Estimated by a model fitted to DFT

crystal; method; work of separation [J/m²]
R-3m Bi(0001) on Pm-3n V3Sn(111); ML-predicted r2SCAN+rVV10; 2